Surrogate-model predictions

Crystal & Theory & Remark & Ideal work of separation [J/m²] \\
\hline
orthorhombic Ag3Sn (001)/hexagonal ruthenium (10-11) & ML-estimated r²SCAN+rVV10 & - & 3.3 \\
hexagonal ruthenium (10-10)/orthorhombic cesium lead bromide (010) & ML-estimated r²SCAN+rVV10 & this method failed a lab check: work of separation & 1.4 \\
perovskite Ti3AlC (100)/cubic germanium (110) & ML-estimated r²SCAN+rVV10 & this method failed a lab check: work of separation & 2.5 \\
cubic dititanium carbide (110)/fcc thorium (110) & ML-estimated r²SCAN+rVV10 & - & 3.3 \\